These calculated values have been blurred a little, so none is exact

| crystal | symmetry | case | theory | remark | result |
|---|---|---|---|---|---|
| A-lanthanum sesquioxide | - | O–Y defect pair (Oᵢ–Y(La)) | approximate DFT-HSE06 | the host may rearrange around O_i(+2) | association energy for Y(La)⁰ + Oᵢ⁺² → (Y(La)–Oᵢ)⁺² (energy cost of separating the pair) 0.4 eV |
| diamond cubic Si | Fd-3m | In on Si's site next to interstitial F | approximate DFT-HSE06 | - | association energy for neutral pair from neutral constituents (energy cost of separating the pair) 1.79 eV |
| InGaZnO₄ (indium gallium zinc oxide) | P2/m, monoclinic | vacancy–Al defect pair (Va(O)–Al(Zn)), ordered mixed crystal | approximate DFT-HSE06 | - | association energy for n-type limit, EF = Ec (energy cost of separating the pair) -0.64 eV |
| sinoite (disilicon dinitride oxide) | - | H–H defect pair (Hᵢ–Hᵢ) | approximate DFT-HSE06 | - | association energy for Hᵢ⁺¹ + Hᵢ⁺¹ → (Hᵢ–Hᵢ)⁺² (energy cost of separating the pair) -0.84 eV |
| tetragonal strontium titanium trioxide | - | Na–Mg defect pair (Na(Sr)–Mg(Ti)) | approximate DFT-HSE06 | sensitive to the host's soft mode; the perfect host can distort, which the reference lacks; the host may rearrange around Mg_Ti–Na_Sr(0); the host may rearrange around Mg_Ti(0) | association energy for Mg(Ti)⁰ + Na(Sr)⁻¹ + h⁺ → (Mg(Ti)–Na(Sr))⁰ (energy cost of separating the pair) 0.72 eV |
| HfSiO₄ (hafnium(IV) silicate) | I4₁/amd, tetragonal | vacancy–N defect pair (Va(O)–N(O)) | approximate DFT-HSE06 | - | association energy for N(O)⁻¹ + Va(O)⁻² → (N(O)–Va(O))⁻³ (energy cost of separating the pair) -0.59 eV |
| cubic boron monoarsenide | F4̄3m, cubic | Be–Be defect pair (Be(B)–Be(B)) | approximate DFT-HSE06 | - | association energy for neutral pair from neutral constituents (energy cost of separating the pair) 0.35 eV |
| wurtzite gallium mononitride | P6₃mc, hexagonal | Mn–Li defect pair (Mn(Ga)–Li(Ga)) | approximate DFT-HSE06 | - | association energy for neutral pair from neutral constituents (energy cost of separating the pair) 2.04 eV |
| rutile tin(IV) oxide | - | Zn–Zn defect pair (Zn(Sn)–Zn(Sn)) | approximate DFT-HSE06 | Zn_Sn–Zn_Sn(-4) may not be converged | association energy for n-type limit, EF = Ec (energy cost of separating the pair) -1.55 eV |
| alpha-aluminum(III) oxide | - | Ge–Ga defect pair (Ge(Al)–Ga(Al)) | approximate DFT-HSE06 | some electrons of Ga_Al–Ge_Al(-3) may be the host's own; some electrons of Ga_Al(-2) may be the host's own | association energy for Ga(Al)⁻² + Ge(Al)⁻¹ → (Ga(Al)–Ge(Al))⁻³ (energy cost of separating the pair) -0.58 eV |
| 2H-moly disulfide | P6₃/mmc, hexagonal | vacancy–C defect pair (Va(S)–C(S)) | approximate DFT-HSE06 | - | association energy for C(S)⁻¹ + Va(S)⁻¹ → (C(S)–Va(S))⁻² (energy cost of separating the pair) 1.06 eV |
| monoclinic HfO2 | P21/c | Sr on Hf's site next to Ta on Hf's site | approximate DFT-HSE06 | - | association energy for Sr(Hf)⁻² + Ta(Hf)⁰ → (Sr(Hf)–Ta(Hf))⁻² (energy cost of separating the pair) -0.01 eV |
| BN | F-43m | C on N's site next to Si on B's site | approximate DFT-HSE06 | - | association energy for EF = Ev + Eg/2 (energy cost of separating the pair) 1.28 eV |
| wurtzite aluminium nitride | P6₃mc, hexagonal | S–B defect pair (S(N)–B(Al)) | approximate DFT-HSE06 | - | association energy for B(Al)⁰ + S(N)⁺¹ → (B(Al)–S(N))⁺¹ (energy cost of separating the pair) 1.08 eV |
| 4H-carborundum | P6₃mc, hexagonal | Cl–B defect pair (Cl(C)–B(Si)) | approximate DFT-HSE06 | - | association energy for EF = Ev + Eg/2 (energy cost of separating the pair) 3.19 eV |
| monoclinic zirconium(IV) oxide | P2₁/c, monoclinic | Si–Sc defect pair (Si(Zr)–Sc(Zr)) | approximate DFT-HSE06 | some electrons of Sc_Zr–Si_Zr(-2) may be the host's own | association energy for Sc(Zr)⁻¹ + Si(Zr)⁻¹ → (Sc(Zr)–Si(Zr))⁻² (energy cost of separating the pair) -0.19 eV |